Within ML-r2SCAN+rVV10 with HSE06 band edges, the Ru(0001)–monolayer PtS2 interface (remark: this method failed a lab check) is found to have a ΦBn of 1.26 eV.
the CuZn(110)–monolayer ZrSe2 interface was studied in ML-r2SCAN+rVV10 with HSE06 band edges (remark: this method failed a lab check), where its ΦBn equals 0.24 eV.
Within ML-r2SCAN+rVV10 with HSE06 band edges, monolayer SnO on Sb(0001) (remark: this method failed a lab check) is found to have a ΦBn of 1.86 eV.
the RuAl(110)–monolayer WSSe (S side down) interface was studied in ML-r2SCAN+rVV10 with HSE06 band edges (remark: this method failed a lab check), where its ΦBn equals 0.70 eV.
Within ML-r2SCAN+rVV10 with HSE06 band edges, monolayer InSe on TiTe2 (remark: this method failed a lab check) is found to have a ΦBn of 0.92 eV.
Within ML-r2SCAN+rVV10 with HSE06 band edges, monolayer h-BN on Ti2CCl2 (remark: this method failed a lab check) is found to have a ΦBn of 3.68 eV.
the Mg(0001)–monolayer α-In2Se3 (tetrahedral In down) interface was studied in ML-r2SCAN+rVV10 with HSE06 band edges (remark: this method failed a lab check), where its ΦBn equals 0.07 eV.
Within ML-r2SCAN+rVV10 with HSE06 band edges, monolayer α-In2Se3 (octahedral In down) on Al(100) (remark: this method failed a lab check) is found to have a ΦBn of -0.01 eV.
the HfTe2–monolayer SnSe interface was studied in ML-r2SCAN+rVV10 with HSE06 band edges (remark: this method failed a lab check), where its ΦBn equals 1.44 eV.
Within ML-r2SCAN+rVV10 with HSE06 band edges, the Y(10-10)–monolayer WSSe (S side down) interface (remark: this method failed a lab check) is found to have a ΦBn of 0.76 eV.
monolayer WS2 on Cd(0001) was studied in ML-r2SCAN+rVV10 with HSE06 band edges (remark: this method failed a lab check), where its ΦBn equals 0.32 eV.
Within ML-r2SCAN+rVV10 with HSE06 band edges, monolayer ZrNCl on Ir(111) (remark: this method failed a lab check) is found to have a ΦBn of 0.53 eV.